Rough figures, taken from calculations and perturbed at random

Compound & Symmetry & System & Functional & Remark & Result \\
\hline
monoclinic HfO2 & P21/c & N at a site normally held by O in the first coordination shell of an interstitial Cu atom & approximate HSE06 & - & complex binding energy, N_O(0) + Cu_i(+2) → N_O–Cu_i(+2) 0.31 eV \\
4H-SiC & P63mc & F on the C site next to a P atom occupying a Si site & approximate HSE06 & - & binding energy associated with F_C(0) + P_Si(+1) → F_C–P_Si(+1) 1.09 eV \\
corundum (Al2O3) & - & one Hf atom in place of a host Al atom next to the Hf_Al substitutional defect & approximate HSE06 & - & binding energy (positive if they attract) (Hf_Al(+1) + Hf_Al(+1) → Hf_Al–Hf_Al(+2)) -0.06 eV \\
wurtzite GaN & P63mc & Be_Ga-P_N complex & approximate HSE06 & Be_Ga–P_N can rearrange into a lower defect & binding energy (positive if they attract) (Be_Ga(0) + P_N(+1) → Be_Ga–P_N(+1)) 1.47 eV \\
diamond cubic Si & - & substitutional antimony on the silicon sublattice beside boron in place of one silicon atom & approximate HSE06 & - & energy gain upon B_Si(-1) + Sb_Si(+1) → B_Si–Sb_Si(0) 0.46 eV \\
wurtzite AlN & P63mc & Hf on Al's site next to Zn on Al's site & approximate HSE06 & - & reaction energy gain for Hf_Al(+1) + Zn_Al(-1) → Hf_Al–Zn_Al(0) -0.03 eV \\